Properties predicted by machine learning for possibly hypothetical materials (not calculations):

formula	space group	system	functional	E_form [eV]
Cd₂Sb₂PbI	C2/c, no. 15	neutral missing cadmium atom (v_Cd), in the cadmium-rich limit	ML-r²SCAN+rVV10	0.98
Ba₂InPb	Amm2, no. 38	neutral missing lead atom (v_Pb), in the lead-rich limit	ML-r²SCAN	1.93
Ba₇Mg₃GaAuSe₁₂	Pnma, no. 62	neutral missing selenium atom (v_Se), in the selenium-rich limit	ML-r²SCAN+rVV10	2.46
Rb3PdF5	P4/mbm	neutral F vacancy, F-rich	ML-r²SCAN	3.96
Y₇SiTe₅	Cmcm, no. 63	neutral missing silicon atom (v_Si), in the silicon-rich limit	ML-r²SCAN	2.98
Ca₆Au₂Si₉	Fmm2, no. 42	neutral missing calcium atom (v_Ca), in the calcium-rich limit	ML-r²SCAN	3.25
AgBi6Se9	C2/m	neutral Bi vacancy, Bi-rich	ML-r²SCAN+rVV10	-0.57
HoYCdSe4	Imma	neutral Se vacancy, Se-rich	ML-r²SCAN+rVV10	3.35